Estimates from a network trained on simulations for materials that may not exist (not calculations)

SiSe [P2₁/c]; ML-r2SCAN+rVV10; predicted direct band gap 0.51 eV
Ba₃Al₄Sb₃AsP₂ [C2/m]; ML-r2SCAN+rVV10; predicted direct band gap 0.87 eV
Mg₅N₂Te₂ [Pbam]; ML-r2SCAN+U; predicted direct band gap 2.04 eV
K₂CaLa₂MgBr₁₂ [P3̄1c]; ML-r2SCAN+rVV10; predicted direct band gap 4.37 eV
Ag₆OI₄ [R3̄c]; ML-HSE; predicted direct band gap 1.71 eV
SbB2O4F [P32]; ML-r2SCAN+U; predicted direct band gap 4.94 eV
HfNb₂O₇ [I4̄]; ML-HSE; predicted direct band gap 4.60 eV
MgMnAl₄Se₈ [R3]; ML-HSE; predicted direct band gap 3.37 eV
La2AlN3 [C2/c]; ML-r2SCANh; predicted direct band gap 2.77 eV
CsRb₅At₆ [C2/m]; ML-r2SCAN+rVV10; predicted direct band gap 3.59 eV
Au₂HfTeSe₂ [C2/m]; ML-r²SCAN; predicted direct band gap 0.58 eV
HPt2Se6 [C2/m]; ML-HSE; predicted direct band gap 0.86 eV